Estimated by a model fitted to DFT

[estimated r2SCAN+rVV10] W2C(101)/Nb(110) interface (remark: this method has passed no lab check, and failed one on pairs that react): ideal work of separation = 4.74 J/m2
[estimated r2SCAN+rVV10] YCuO2(11-22) [P63/mmc] covered by TiB(001) [Pnma] (remark: this method failed a lab check: work of separation): ideal work of separation = 2.97 J/m2
[estimated r2SCAN+rVV10] Zn(0001) [P63/mmc] covered by TiB2(10-12) [P6/mmm]: ideal work of separation = 2.61 J/m2
[estimated r2SCAN+rVV10] Ag2SiO3(001) [P212121] covered by Nb2AlC(0001) [P63/mmc] (remark: this method failed a lab check: work of separation): ideal work of separation = 3.61 J/m2
[estimated r2SCAN+rVV10] P-3m1 BaMg2Bi2(10-11) on I-42m Zr3GeO8(101): ideal work of separation = 1.38 J/m2
[estimated r2SCAN+rVV10] Pm(0001) [P63/mmc] covered by TiSb2(110) [I4/mcm]: ideal work of separation = 2.34 J/m2
[estimated r2SCAN+rVV10] P63/mmc PtSn(10-10) on Pnma SrSnO3(001) (remark: this method failed a lab check: work of separation): ideal work of separation = 1.33 J/m2
[estimated r2SCAN+rVV10] ThCl4(101) [I41/amd] covered by Ni(111) [Fm-3m] (remark: this method failed a lab check: work of separation): ideal work of separation = 0.75 J/m2
[estimated r2SCAN+rVV10] Ce(111) on Mo-ended SrMoO3(001) (cubic perovskite structure) (remark: this method has passed no lab check, and failed one on pairs that react): ideal work of separation = 2.9 J/m2
[estimated r2SCAN+rVV10] TbVO4(110) [I41/amd] covered by V3Sn(100) [Pm-3n] (remark: this method failed a lab check: work of separation): ideal work of separation = 2.15 J/m2
[estimated r2SCAN+rVV10] Fm-3m TiN(100) on Fd-3m MgCu2(111): ideal work of separation = 1.8 J/m2
[estimated r2SCAN+rVV10] Ta2Se3(10-1) [P21/m] covered by HfSi2(010) [Cmcm]: ideal work of separation = 1.71 J/m2